* orthorhombic WInSrBaO6 [Cmcm]: ML-r2SCAN+U formation enthalpy -2.65 eV atom⁻¹